Slide 4: Na3PSe3 at a glance
ML-estimated C44: 14 GPa

Nominal ML-estimated stiffness coefficient C44 of Cr2AgK3O8: 11.5 GPa